glassy Ge5Se51S44 (at.%) / ML-r²SCAN+rVV10 (remark: a learned potential made the glass) / Young's modulus E: 10.7 GPa
glassy H59B41 (density 2.778 g/cm³) / ML-r²SCAN+rVV10 (remark: a learned potential made the glass) / Young's modulus E: 467 GPa
amorphous Hf62Zr34Al4 oxynitride with 50% N / ML-r²SCAN+rVV10 (remark: a learned potential made the glass) / Young's modulus E: 160 GPa
glassy (Nb2O5)0.309(ZrO2)0.529(Al2O3)0.096(Ta2O5)0.066 / ML-r²SCAN+rVV10 (remark: a learned potential made the glass) / Young's modulus E: 102 GPa
amorphous Si80B20 oxynitride with 37% N / ML-r²SCAN+rVV10 (remark: a learned potential made the glass) / Young's modulus E: 112 GPa
glassy Sn3Te76S21 (at.%) / ML-r²SCAN+rVV10 (remark: a learned potential made the glass) / Young's modulus E: 18.9 GPa
glassy (SnO2)0.53(GeO2)0.324(In2O3)0.081(SiO2)0.065 / ML-r²SCAN+rVV10 (remark: a learned potential made the glass) / Young's modulus E: 101 GPa
glassy (Al2O3)0.887(TiO2)0.113 / ML-r²SCAN+rVV10 (remark: a learned potential made the glass) / Young's modulus E: 161 GPa
glassy (In2O3)0.667(SiO2)0.2(ZnO)0.133 / ML-r²SCAN+rVV10 (remark: a learned potential made the glass) / Young's modulus E: 102 GPa
glassy SnO2–TeO2 (71 mol% SnO2, 29 mol% TeO2) / ML-r²SCAN+rVV10 (remark: a learned potential made the glass) / Young's modulus E: 94 GPa
glassy (Al2O3)0.304(SiO2)0.519(B2O3)0.178 / ML-r²SCAN+rVV10 (remark: a learned potential made the glass) / Young's modulus E: 73 GPa
amorphous Sn62Al22In16 oxide / ML-r²SCAN+rVV10 (remark: a learned potential made the glass) / Young's modulus E: 134 GPa
amorphous Si53Al31P16 oxide / ML-r²SCAN+rVV10 (remark: a learned potential made the glass) / Young's modulus E: 71 GPa
glassy B0.45Si0.38Ti0.17O1.29N0.32 / ML-r²SCAN+rVV10 (remark: a learned potential made the glass) / Young's modulus E: 71 GPa
glassy (Al2O3)0.46(MgO)0.307(SiO2)0.234 / ML-r²SCAN+rVV10 (remark: a learned potential made the glass) / Young's modulus E: 129 GPa
glassy (SnO2)0.47(SiO2)0.37(WO3)0.16 / ML-r²SCAN+rVV10 (remark: a learned potential made the glass) / Young's modulus E: 72 GPa